# Machine-learning estimates for real and hypothetical materials

We ran ML-r²SCAN on Ho₂ZrO₅ (No. 14) and found that its Poisson ratio is 0.312.

We ran ML-r²SCAN on AlHg (No. 221) and found that its Poisson ratio is 0.434.

We ran ML-r2SCAN+U+rVV10 on MgCr2F12 (P-1) and found that its Poisson ratio is 0.204.

We ran ML-r²SCAN on V6RhGa (Pm-3) and found that its Poisson ratio is 0.297.

When V₆AgSi (No. 200) is calculated with ML-r²SCAN, the Poisson ratio is 0.282.

We ran ML-r2SCAN+rVV10 on Ba₃SrTm₈Se₁₆ (No. 7) and found that its Poisson ratio is 0.276.

We ran ML-r²SCAN on Y₄IrAu₃ (No. 123) and found that its Poisson ratio is 0.352.

We ran ML-r2SCAN+U on BaIn₂(P₂O₇)₂ (No. 15) and found that its Poisson ratio is 0.244.